# ML estimates (not simulated directly)

Calculations on non-crystalline Te₀.₆Ge₀.₂₇In₀.₁₃Ox with ML-r2SCAN+rVV10 (remark: a learned potential made the glass) yield a Young's modulus of 51.3 GPa.
With ML-DFT-r2SCAN, we obtain for Y4P3 (R-3m) a bulk modulus of 70 GPa.